Estimated by a model fitted to DFT

SiGe (space group F-43m), P migration by the interstitial mechanism, ordered zinc-blende, charge 0
functional: estimated r²SCAN
migration barrier: 0.64 eV

monoclinic Ga2O3, nearest-neighbor Cu_{i}–N_{i} pair
functional: surrogate HSE
pairing energy for EF at the CBM (isolated defects minus complex): 1.04 eV

tetragonal SrTiO3, nearest-neighbor Al_{Sr}–B_{Sr} pair
functional: ML-HSE
remark: shallow levels aren't counted
(2+/0) charge transition level above the VBM: 3.14 eV

diamond-cubic Si (space group Fd-3m), interstitial indium diffusion, q = 0
functional: ML-HSE
migration barrier: 1.21 eV

SnO2 (space group P42/mnm), Be migration by the vacancy mechanism, rutile, on Sn's site, paired with a vacancy of Sn, charge -6
functional: estimated HSE
migration barrier: 1.73 eV

diamond (C), nearest-neighbor Cu_{i}–Ni_{i} pair
functional: estimated HSE
pairing energy for Cu_{i} (q = -1) + Ni_{i} (q = -1) -> (Cu_{i}-Ni_{i}) (q = -2) (isolated defects minus complex): 1.24 eV

zinc-blende BN (space group F-43m), interstitial germanium diffusion, q = +2
functional: surrogate HSE
migration barrier: 2.83 eV

4H-SiC, nearest-neighbor Mg_{C}–Sb_{C} pair
functional: ML-HSE
remark: shallow levels aren't counted
(3+/2+) charge transition level above the VBM: 0.26 eV

zinc-blende GaAs (space group F-43m), nearest-neighbor Ca_{Ga}–Cl_{i} pair
functional: surrogate HSE
pairing energy for neutral pair from neutral constituents (isolated defects minus complex): 1.46 eV

ordered Hf0.5Zr0.5O2 (space group Pc), nearest-neighbor As_{O}–Lu_{Zr} pair, long-range-ordered alloy
functional: surrogate HSE
remark: shallow levels aren't counted
(2+/0) charge transition level above the VBM: 2.38 eV

HfSiO4 (space group I41/amd), nearest-neighbor W_{Hf}–Zr_{Hf} pair
functional: ML-HSE
remark: shallow levels aren't counted
(4-/5-) charge transition level above the VBM: 7.22 eV

cubic CeO2, nearest-neighbor Sc_{Ce}–N_{i} pair
functional: estimated HSE
remark: shallow levels aren't counted
(2+/+) charge transition level above the VBM: 1.52 eV

B4 ZnO, nearest-neighbor Sc_{Zn}–Si_{Zn} pair
functional: estimated HSE
pairing energy for EF at the CBM (isolated defects minus complex): -0.92 eV

β-Si3N4, nearest-neighbor C_{Si}–Te_{N} pair
functional: surrogate HSE
pairing energy for neutral pair from neutral constituents (isolated defects minus complex): 3.67 eV

CaF2 (calcium fluoride) (space group Fm-3m), nearest-neighbor Ga_{Ca}–Va_{Ca} pair
functional: estimated HSE
pairing energy for neutral pair from neutral constituents (isolated defects minus complex): 6.52 eV

rhombohedral LaAlO3 (space group R-3c), As on La's site next to Zr on La's site
functional: estimated HSE
remark: shallow levels aren't counted
(3+/+) charge transition level above the VBM: 2.33 eV